Estimates for ideal, clean interfaces

hexagonal NiAs(101̄0)/cubic Sc₃InN(110) junction by estimated r2SCAN+rVV10 -> interfacial work of separation 2.66 J/m^2
I4/m Ti5Te4(100) on P6/mmm MgB2(0001) by estimated r2SCAN+rVV10 -> interfacial work of separation 1.97 J/m^2
tetragonal CoPt(100)/cubic YIr₂(100) junction by estimated r2SCAN+rVV10 -> interfacial work of separation 4.23 J/m^2
R-3m LiRhO2(10-14) on R-3 Y6WO12(11-20) by estimated r2SCAN+rVV10 -> interfacial work of separation 1.37 J/m^2
cubic NdSe(100)/inverse perovskite Ti₃InN(100) junction by estimated r2SCAN+rVV10 -> interfacial work of separation 2.11 J/m^2
hexagonal Nb₂GaC(0001)/cubic Li₂S(111) junction by estimated r2SCAN+rVV10 (remark: this method failed a lab check: work of separation) -> interfacial work of separation 1.1 J/m^2
rhombohedral PdCoO₂(0001)/rhombohedral Ca₂PI(0001) junction by estimated r2SCAN+rVV10 (remark: this method failed a lab check: work of separation) -> interfacial work of separation 0.91 J/m^2
tetragonal CuAu(001)/tetragonal V₃B₂(100) junction by estimated r2SCAN+rVV10 -> interfacial work of separation 4.57 J/m^2
I41/amd Sn(100) on R-3 La4Ti3O12(01-12) by estimated r2SCAN+rVV10 (remark: this method failed a lab check: work of separation) -> interfacial work of separation 0.71 J/m^2
cubic ScPt(110)/tetragonal Mo₂B(001) junction by estimated r2SCAN+rVV10 -> interfacial work of separation 3.66 J/m^2
Pm-3m YAg(100) on C2/c Cu6Sn5(001) by estimated r2SCAN+rVV10 -> interfacial work of separation 2.85 J/m^2
P42/mnm MgSb2O6(001) on R-3c GaF3(10-14) by estimated r2SCAN+rVV10 -> interfacial work of separation 1.81 J/m^2
hexagonal Ti(101̄0)/hexagonal La(0001) junction by estimated r2SCAN+rVV10 -> interfacial work of separation 2.75 J/m^2
rhombohedral CaCO₃(0001)/rhombohedral RbLaS₂(0001) junction by estimated r2SCAN+rVV10 -> interfacial work of separation 0.33 J/m^2
cubic TaC(100)/tetragonal LaCuOSe(101) junction by estimated r2SCAN+rVV10 (remark: this method failed a lab check: work of separation) -> interfacial work of separation 1 J/m^2
Im-3m W(110) on Pnma BiF3(101) by estimated r2SCAN+rVV10 (remark: this method failed a lab check: work of separation) -> interfacial work of separation 1.4 J/m^2